Estimated by a model fitted to DFT

surrogate HSE06 run on θ-Al2O3, one C atom in place of a host O atom in the first coordination shell of an interstitial H atom finished: neutral complex dissociation energy = 3.94 eV
ML-estimated HSE06 run on wurtzite GaN, single W atom replacing Ga as a nearest neighbour of an interstitial H atom finished: energy released by the reaction W_Ga(+1) + H_i(-1) → W_Ga–H_i(0) = 1.39 eV
ML-HSE06 run on m-HfO2, one Si atom in place of a host Hf atom with P substituting for O as its nearest neighbour finished: defect-pair binding energy for P_O(-1) + Si_Hf(-2) → P_O–Si_Hf(-3) = 0.36 eV
ML-estimated HSE06 run on monoclinic Ga2O3, As on the Ga site paired with Fe at a Ga site finished: neutral-state association energy = 0.03 eV
estimated HSE06 run on bixbyite In2O3 (Ia-3), Re on In's site next to interstitial Co finished: binding energy associated with Re_In(+2) + Co_i(+1) → Re_In–Co_i(+3) = -0.72 eV
ML-estimated HSE06 run on HfZrO4 (Pc), complex of Ti at a Zr site and W in place of one Hf atom, an ordered alloy finished: binding energy (positive if they attract) (Fermi level at the conduction band's bottom) = -0.79 eV
ML-HSE06 run on monoclinic ZrO2 (P21/c), one Li atom in an interstitial position and one Ta atom in place of a host Zr atom on neighbouring sites finished: complex binding energy with E_F at the conduction band's bottom = 0.29 eV
estimated HSE06 run on monoclinic InGaZnO4 (P2/m, no. 10), pair made of manganese on the indium site and interstitial vanadium, ordered alloy phase finished: binding energy (positive if they attract) (Mn_In(0) + vanadium_i(+1) → Mn_In–vanadium_i(+1)) = 0.58 eV
estimated HSE06 run on wurtzite AlN, Ca_Al-N_i complex finished: binding energy (positive if they attract) (between neutral defects) = 2.25 eV
ML-predicted HSE06 run on cuprite Cu2O, Ti on the Cu sublattice immediately neighbouring Na substituting for Cu finished: association energy for Na_Cu(0) + Ti_Cu(0) → Na_Cu–Ti_Cu(0) = 0.17 eV
ML-predicted HSE06 run on zinc-blende ZnS (F-43m), 1NN complex of the Ge_Zn substitutional defect with Mg on the Zn sublattice finished: charge-neutral pair binding energy = 0.15 eV
ML-estimated HSE06 run on BN (F-43m), single N vacancy and the La-on-B substitution on neighbouring sites finished: binding energy with pair and constituents neutral = 4.18 eV